Within ML-HSE06 with spin–orbit coupling, an AlxGa1−xAs (x = 0.6875)/AlAs0.4375P0.3125Sb0.25 heterostructure, coherently strained to (001)-oriented In0.1875Ga0.8125As (remark: this method failed a lab check) is found to have a conduction band offset (second layer relative to the first layer) of -0.21 eV.
Within ML-HSE06 with spin–orbit coupling, a Ge/ZnS1−xSex (x = 0.5625) heterostructure, coherently strained to (110)-oriented MgS (remark: this method failed a lab check) is found to have a conduction band offset (second layer relative to the first layer) of 0.05 eV.
Within ML-HSE06 with spin–orbit coupling, an InxAl1−xP (x = 0.1875)/Zn0.875Mg0.125S0.125Se0.875 heterostructure, coherently strained to (001)-oriented ZnSe (remark: this method failed a lab check) is found to have a conduction band offset (second layer relative to the first layer) of 0.15 eV.
Within ML-HSE06 with spin–orbit coupling, In0.125Ga0.875As0.9375Sb0.0625/Al0.375Ga0.625As on ZnSe(001) (remark: this method failed a lab check) is found to have a conduction band offset (second layer relative to the first layer) of 0.47 eV.
Within ML-HSE06 with spin–orbit coupling, a GaAs/InxGa1−xN (x = 0.375) heterostructure, coherently strained to (0001)-oriented Mg0.1875Zn0.8125O (remark: this method failed a lab check) is found to have a conduction band offset (second layer relative to the first layer) of -0.58 eV.
Within ML-HSE06 with spin–orbit coupling, AlAs0.1875Sb0.8125/Al0.9375Ga0.0625As0.1875Sb0.8125 on InAs0.6875P0.3125(001) (remark: this method failed a lab check) is found to have a conduction band offset (second layer relative to the first layer) of 0.02 eV.
Within ML-HSE06 with spin–orbit coupling, In0.0625Al0.9375Sb/Hg0.4375Zn0.125Mg0.4375Se on InP(001) (remark: this method failed a lab check) is found to have a conduction band offset (second layer relative to the first layer) of -0.94 eV.
Within ML-HSE06 with spin–orbit coupling, an In0.3125Ga0.6875As0.75Sb0.25/HgxMg1−xS (x = 0.4375) heterostructure, coherently strained to (001)-oriented InP (remark: this method failed a lab check) is found to have a conduction band offset (second layer relative to the first layer) of -0.01 eV.
a Ge1−xSnx (x = 0.125)/Si1−xGex (x = 0.3125) heterostructure, coherently strained to (001)-oriented Si0.59375Ge0.40625 was studied in ML-HSE06 with spin–orbit coupling (remark: this method failed a lab check), where its conduction band offset (second layer relative to the first layer) equals -0.24 eV.
Within ML-HSE06 with spin–orbit coupling, an In0.1875Al0.25Ga0.5625As0.3125Sb0.6875/InxAl1−xAs (x = 0.3125) heterostructure, coherently strained to (001)-oriented InP (remark: this method failed a lab check) is found to have a conduction band offset (second layer relative to the first layer) of 0.00 eV.
Si0.625Ge0.375/Al0.75Ga0.25As on GaAs(001) was studied in ML-HSE06 with spin–orbit coupling (remark: this method failed a lab check), where its conduction band offset (second layer relative to the first layer) equals 0.46 eV.
an In0.25Al0.75As0.375P0.625/AlP heterostructure, coherently strained to (001)-oriented GaAs was studied in ML-HSE06 with spin–orbit coupling (remark: this method failed a lab check), where its conduction band offset (second layer relative to the first layer) equals -0.37 eV.
Within ML-HSE06 with spin–orbit coupling, an In0.25Al0.375Ga0.375As/In0.5625Al0.25Ga0.1875As0.8125P0.1875 heterostructure, coherently strained to (001)-oriented GaAs (remark: this method failed a lab check) is found to have a conduction band offset (second layer relative to the first layer) of -0.23 eV.
Within ML-HSE06 with spin–orbit coupling, an InxAl1−xP (x = 0.8125)/InxAl1−xAs (x = 0.5) heterostructure, coherently strained to (001)-oriented In0.9375Ga0.0625As (remark: this method failed a lab check) is found to have a conduction band offset (second layer relative to the first layer) of -0.04 eV.
Within ML-HSE06 with spin–orbit coupling, an InxGa1−xAs (x = 0.5625)/Ge heterostructure, coherently strained to (110)-oriented GaAs (remark: this method failed a lab check) is found to have a conduction band offset (second layer relative to the first layer) of 0.29 eV.
a Ge/AlP1−xSbx (x = 0.0625) heterostructure, coherently strained to (001)-oriented GaAs was studied in ML-HSE06 with spin–orbit coupling (remark: this method failed a lab check), where its conduction band offset (second layer relative to the first layer) equals -0.40 eV.
Within ML-HSE06 with spin–orbit coupling, an InxGa1−xAs (x = 0.125)/Ge1−xSnx (x = 0.125) heterostructure, coherently strained to (110)-oriented GaAs (remark: this method failed a lab check) is found to have a conduction band offset (second layer relative to the first layer) of -0.09 eV.
Within ML-HSE06 with spin–orbit coupling, a ZnxCd1−xSe (x = 0.375)/MgSe heterostructure, coherently strained to (110)-oriented InP (remark: this method failed a lab check) is found to have a conduction band offset (second layer relative to the first layer) of 1.04 eV.
a Zn0.375Mg0.625Se0.625Te0.375/In0.1875Al0.8125As0.1875Sb0.8125 heterostructure, coherently strained to (001)-oriented InP was studied in ML-HSE06 with spin–orbit coupling (remark: this method failed a lab check), where its conduction band offset (second layer relative to the first layer) equals 0.09 eV.
an InxAl1−xAs (x = 0.3125)/Al0.0625Ga0.9375As0.4375Sb0.5625 heterostructure, coherently strained to (001)-oriented InP was studied in ML-HSE06 with spin–orbit coupling (remark: this method failed a lab check), where its conduction band offset (second layer relative to the first layer) equals -0.19 eV.
Within ML-HSE06 with spin–orbit coupling, a ZnxCd1−xSe (x = 0.3125)/InxAl1−xAs (x = 0.6875) heterostructure, coherently strained to (001)-oriented InP (remark: this method failed a lab check) is found to have a conduction band offset (second layer relative to the first layer) of 0.17 eV.
Within ML-HSE06 with spin–orbit coupling, a CdSe/InxAl1−xAs (x = 0.75) heterostructure, coherently strained to (001)-oriented InP (remark: this method failed a lab check) is found to have a conduction band offset (second layer relative to the first layer) of 0.25 eV.
Within ML-HSE06 with spin–orbit coupling, a GaAs1−xSbx (x = 0.4375)/CdxMg1−xSe (x = 0.125) heterostructure, coherently strained to (001)-oriented GaAs (remark: this method failed a lab check) is found to have a conduction band offset (second layer relative to the first layer) of 0.10 eV.
In0.1875Al0.375Ga0.4375P/Al0.4375Ga0.5625As on Si(001) was studied in ML-HSE06 with spin–orbit coupling (remark: this method failed a lab check), where its conduction band offset (second layer relative to the first layer) equals 0.20 eV.
a Zn0.625Cd0.375Se0.5Te0.5/InxAl1−xSb (x = 0.25) heterostructure, coherently strained to (110)-oriented GaSb was studied in ML-HSE06 with spin–orbit coupling (remark: this method failed a lab check), where its conduction band offset (second layer relative to the first layer) equals 0.67 eV.
Within ML-HSE06 with spin–orbit coupling, an In0.1875Al0.125Ga0.6875As/AlAs1−xPx (x = 0.1875) heterostructure, coherently strained to (001)-oriented GaAs (remark: this method failed a lab check) is found to have a conduction band offset (second layer relative to the first layer) of 0.07 eV.
Within ML-HSE06 with spin–orbit coupling, an InP1−xSbx (x = 0.0625)/AlAs1−xSbx (x = 0.375) heterostructure, coherently strained to (001)-oriented InP (remark: this method failed a lab check) is found to have a conduction band offset (second layer relative to the first layer) of 0.60 eV.
Within ML-HSE06 with spin–orbit coupling, a ZnxMg1−xSe (x = 0.5)/Ge heterostructure, coherently strained to (110)-oriented GaAs (remark: this method failed a lab check) is found to have a conduction band offset (second layer relative to the first layer) of -0.22 eV.
Within ML-HSE06 with spin–orbit coupling, a ZnxCd1−xSe (x = 0.5)/Hg0.125Cd0.875S0.6875Se0.3125 heterostructure, coherently strained to (001)-oriented ZnTe (remark: this method failed a lab check) is found to have a conduction band offset (second layer relative to the first layer) of -0.35 eV.
Within ML-HSE06 with spin–orbit coupling, an In0.6875Al0.3125As0.4375P0.5625/In0.0625Ga0.9375As0.4375Sb0.5625 heterostructure, coherently strained to (001)-oriented InP (remark: this method failed a lab check) is found to have a conduction band offset (second layer relative to the first layer) of -0.04 eV.
a GaAs/In0.3125Al0.125Ga0.5625As0.625P0.375 heterostructure, coherently strained to (001)-oriented In0.25Ga0.75As was studied in ML-HSE06 with spin–orbit coupling (remark: this method failed a lab check), where its conduction band offset (second layer relative to the first layer) equals 0.11 eV.
Within ML-HSE06 with spin–orbit coupling, Al0.3125Ga0.6875As0.75P0.25/Al0.25Ga0.75As0.5625Sb0.4375 on Zn0.6875Cd0.3125Se(110) (remark: this method failed a lab check) is found to have a conduction band offset (second layer relative to the first layer) of 0.21 eV.